Estimates, from a fitted model

Columns: ML-estimated static dielectric constant; ML-estimated Debye temperature θ_D [K]
Zr₂N₂O (Cmc2₁, orthorhombic) = 24.2, 527
Ba₂ScAsO₆ = 18.1, 531
B₂KO₆Ta = 11.6, 389
KMn(MoO₄)₂ = 7.9, 275
Li₃ClO₅ = 6.4, 479
EuTaSnO6 = 20.7, 428
Y(HSe)₃ = 10.6, 212
Ga₃FeS₆ (C2/m, monoclinic) = 9.8, 286
ordered KMo₀.₅W₁.₅O₆ = 23.8, 314
Y6Cd2Ga3Fe3O20 = 17.9, 486
NaMgCl₃ = 7.2, 299
Pr2MnCoO6 = 18.1, 406
V₁.₆As₀.₄O₅ = 14.2, 442
Sr₂Tc₂Mo₂O₁₅ = 9.5, 283
CaCuGe2PbO7 = 12.3, 354
Ba₂AlO₃MnP = 15.9, 331
SrCo2Se4 = 14.8, 232
LiCa₀.₈₅Zn₀.₁₅PO₄ = 8.7, 554
Rb₃Fe₂P₃H₂O₁₃ = 8.4, 378
Rb₆Sr₂B₁₄I₂O₂₅ = 6.1, 357
CaGe2B2O8 (Pnma) = 7.8, 570
Ba2CaSi2O7 (P-421m) = 10.1, 424
AlH = 12.8, 530
KGaS₂O₈ (R32, rhombohedral) = 6.4, 387